{"formula": "HfNi₆Ge₆", "sg": "Immm", "xc": "ML-DFT-r2SCAN", "interband ε2 (5 eV)": 13.7}